Estimated by a model fitted to DFT

formula & method & remark & work of separation [J/m²] \\
\hline
Im-3m K(110) on R-3c LaAlO3(11-20) & estimated r²SCAN+rVV10 & this method failed a lab check: work of separation & 0.58 \\
orthorhombic lead bromide (001) covered by rhombohedral sodium yttrium sulfide (0001) & estimated r²SCAN+rVV10 & - & 0.29 \\
hexagonal niobium diboride (10-11) covered by cubic TbHg (110) & estimated r²SCAN+rVV10 & - & 2.5 \\
tetragonal BaZrN2 (001) covered by α-Ta (100) & estimated r²SCAN+rVV10 & this method failed a lab check: work of separation & 1.5 \\